Rb4ThMo4O16 in C2/c, Y on Th's site, in the growth that favours it most by ML-r2SCAN with HSE06 band edges (remark: further charges may be stable) -> formation energy with Fermi level in mid gap 0.55 eV
Sr3B2O6 in C2/c, antisite B on the O sublattice, in the growth limit that most favours this defect by ML-r2SCAN with HSE06 band edges (remark: further charges may be stable) -> formation energy with Fermi level in mid gap 3.63 eV
Sr3AlAs3 in Pnma, vacant As site, in the growth limit that most favours this defect by ML-r2SCAN+rVV10 with HSE06 band edges (remark: further charges may be stable) -> formation energy with Fermi level in mid gap 0.78 eV
Sb3AsO6 in Pc, Sb vacancy, in the growth that favours it most by ML-r2SCAN with HSE06 band edges (remark: further charges may be stable) -> formation energy with Fermi level in mid gap 1.90 eV